Properties predicted by machine learning for real and hypothetical materials (not calculations).

crystal, theory, remark, electron barrier [eV]
SnS monolayer in contact with Pd (111), ML-r2SCAN+rVV10 with HSE06 band edges, this method failed a lab check, 0.94
MoSi2N4 monolayer in contact with Ru (10-11), ML-r2SCAN+rVV10 with HSE06 band edges, this method failed a lab check, 0.09
Bi2Se3 monolayer in contact with Pb (111), ML-r2SCAN+rVV10 with HSE06 band edges, this method failed a lab check, -0.84
monolayer WSi2N4 on Au(110), ML-r2SCAN+rVV10 with HSE06 band edges, this method failed a lab check, 1.26
Sb2Te3 monolayer in contact with Ti (10-11), ML-r2SCAN+rVV10 with HSE06 band edges, this method failed a lab check, -0.14
antimonene monolayer in contact with TaN (100), ML-r2SCAN+rVV10 with HSE06 band edges, this method failed a lab check, 0.77
HfS2 monolayer in contact with Rh (111), ML-r2SCAN+rVV10 with HSE06 band edges, this method failed a lab check, 0.55
BiOCl monolayer in contact with graphite, ML-r2SCAN+rVV10 with HSE06 band edges, this method failed a lab check, -0.01
monolayer Sb2Te3 on IrTe2, ML-r2SCAN+rVV10 with HSE06 band edges, this method failed a lab check, 0.23
monolayer PtSe2 on TiC(100), ML-r2SCAN+rVV10 with HSE06 band edges, this method failed a lab check, 0.65
SnSe2 monolayer in contact with In (001), ML-r2SCAN+rVV10 with HSE06 band edges, this method failed a lab check, 0.05
WSe2 monolayer in contact with Pt (111), ML-r2SCAN+rVV10 with HSE06 band edges, this method failed a lab check, 1.17
PtS2 monolayer in contact with Fe (110), ML-r2SCAN+rVV10 with HSE06 band edges, this method failed a lab check, 1.30
monolayer WSSe (Se side down) on Sn(100), ML-r2SCAN+rVV10 with HSE06 band edges, this method failed a lab check, 1.04
Bi2Se3 monolayer in contact with 1T-TaSe2, ML-r2SCAN+rVV10 with HSE06 band edges, this method failed a lab check, -0.38
monolayer ZrSe2 on TiTe2, ML-r2SCAN+rVV10 with HSE06 band edges, this method failed a lab check, 0.26